Output of a DFT surrogate for known or invented materials (not simulated directly).

We ran ML-r2SCAN+rVV10 on I4/mmm In(110) on Pnma MoGe2(101) (remark: this method failed a lab check) and found that its interfacial work of separation is 1.91 J m-2.
When amorphous Zr46Al26Mo15Hf13 oxide is calculated with ML-r2SCAN with HSE06's shift (remark: a learned potential made the glass; this method failed a lab check), the estimated optical band gap E_g from the Tauc plot is 4.08 eV.